## tetragonal Y10S19 (space group P4_2/n, #86), (130) surface
ML-r2SCAN meta-GGA results
carbon adsorption energy calculated with the r²SCAN functional: 4.07 eV

## hexagonal Ce2Th2NiS3 (space group P6_3mc, #186)
ML-r2SCAN+rVV10 results
E_form: -1.70 eV per atom